A fitted model's guesses for possibly hypothetical materials.

[ML-r²SCAN+rVV10] amorphous Ge₈As₄₈Te₄₄ (at.%) (remark: a learned potential made the glass): energy of formation = 0.11 eV per atom
[ML-r²SCAN+rVV10] amorphous (Ta₂O₅)₀.₇₈(Al₂O₃)₀.₁₅(Y₂O₃)₀.₀₇ (remark: a learned potential made the glass): energy of formation = -3.11 eV per atom
[ML-r²SCAN+rVV10] amorphous (Al₂O₃)₀.₂₉(ZrO₂)₀.₄₇₇(MgO)₀.₂₃₂ (remark: a learned potential made the glass): energy of formation = -3.36 eV per atom
[ML-r²SCAN+rVV10] amorphous Si67H17O16 at 2.196 g/cm³ (remark: a learned potential made the glass): energy of formation = -0.44 eV per atom